These calculated values have been blurred a little, so none is exact.

[approximate r²SCAN] The ΔEm for 3D migration for Ga migration by the interstitial mechanism in Al2O3 (R-3c, corundum, charge +3) is 2.6 eV.
The short answer is that the approximate r²SCAN ΔEm for 3D migration for interstitial Br (Br_i) diffusion in zinc blende GaSb (charge state +1) (remark: The final single points moved r2SCAN's barrier by -0.14 eV, so it depends on the k-points, or on which electronic state a run finds) is 0.91 eV.
For B-vacancy-assisted migration of B-site Fe in zinc blende BAs (charge state -3, unpaired electrons: 1) (remark: If the spin changes on the way, to 3 unpaired electrons, the barrier in r2SCAN could be as low as 2.51 eV; In HSE06 the form with 3 unpaired electrons is 0.38 eV lower, and its own barrier is 2.86 eV; In r2SCAN, in the smaller cell, this record's own spin lies at only 2.30 eV at the highest saddle of the path with 3 unpaired electrons), the ΔEm for 3D migration expected from approximate r²SCAN is about 2.9 eV.
Approximate HSE | interstitial C (C_i) diffusion in anatase TiO2 (charge state +4) | ΔEm for 3D migration | about 1.29 eV
For a system consisting of Zn-vacancy-assisted migration of Zn-site Sc in zinc blende ZnTe (charge state -1), the approximate HSE ΔEm for 3D migration is 1.36 eV.
Checked the approximate HSE ΔEm for 3D migration for C-vacancy-assisted migration of C-site B in diamond-cubic C (charge state -1, unpaired electrons: 2) and got about 4.28 eV.
With approximate r²SCAN, the migration energy along [0 0 1] for interstitial Ni (Ni_i) diffusion in zircon-type ZrSiO4 (charge state +2, unpaired electrons: 2) is 1.11 eV.
The approximate HSE ΔEm for 3D migration for interstitial C (C_i) diffusion in zinc blende CdTe (charge state 0, unpaired electrons: 2) (remark: If the spin changes on the way, to 0 unpaired electrons, the barrier in r2SCAN could be as low as 0.78 eV; If the spin changes on the way, to 0 unpaired electrons, the barrier in HSE06 could be as low as 0.80 eV) is 1.1 eV.
The approximate HSE number for the migration energy in the (0 0 1) plane of interstitial Ca (Ca_i) diffusion in wurtzite AlN (charge state +2) is 0.85 eV.
The table lists the approximate r²SCAN ΔEm for 3D migration for B migration by the interstitial mechanism in GaP (F-43m, zinc-blende, charge -1) as about 1.29 eV.
The ΔEm for 3D migration obtained with approximate HSE for interstitial S (S_i) diffusion in zinc blende BN (charge state 0) is about 4.75 eV.
For interstitial Ge (Ge_i) diffusion in wurtzite AlN (charge state +4) (remark: In r2SCAN a form with the displaced host atom further from the guest, or the host further rearranged, lies up to 0.5 eV below the lowest compact form), the migration energy in the (0 0 1) plane at the approximate HSE level of theory is about 2.83 eV.
Applied to Ta-vacancy-assisted migration of Ta-site Sn in bcc Ta, approximate r²SCAN gives the ΔEm for 3D migration as about 0.8 eV.
The approximate HSE data give the migration energy along [1 0 0] for interstitial Mo (Mo_i) diffusion in polar orthorhombic HfO2 (charge state +2) (remark: If the spin changes on the way, to 2 unpaired electrons, the barrier in r2SCAN could be as low as 2.79 eV; If the spin changes on the way, to 2 unpaired electrons, the barrier in HSE06 could be as low as 2.98 eV) as about 2.96 eV.
